Estimates, from a fitted model

For each compound: ML-estimated band gap [eV]; ML-estimated thermal conductivity [W/(m K)]; ML-estimated bulk modulus [GPa]
SiNiHg2O6 | 2.10 2.83 110
V2GeTl2S6 (space group P-3) | 1.18 0.79 33
Be0.3Zn0.7O | 4.17 13.7 160
CsNaO | 2.85 1.18 29
Cd2Ag4Cu6As4S13 (space group I-43m) | 1.71 0.387 55
SrOF | 4.79 2.69 80
lanthanum yttrium sulfide (LaYS3) | 2.29 1.55 76
Sm2Ti2S2O4.97Sc0.03 | 1.90 2.84 130